| formula | space group | case | theory | ΔEf [eV] |
|---|---|---|---|---|
| monoclinic La3SbS6 | P2_1 | neutral vacant S site (VS), μ_S at the S-rich limit | ML-r2SCAN+rVV10 | 2.0 |